Estimated by a model fitted to DFT

According to ML-estimated HSE06, a V_Hf vacancy next to interstitial beryllium in polar orthorhombic HfO2 [Pca21] has an association energy for v_Hf(-4) + Be_i(0) → v_Hf–Be_i(-4) of 1.42 eV.